Machine-learning estimates, not calculations

Calculations on a vacancy–O defect pair (v_Hf–O_Hf) in monoclinic hafnia (#14) with estimated HSE06 hybrid DFT (remark: shallow levels aren't counted) yield a (−5/−6) transition level above the valence band of 4.21 eV.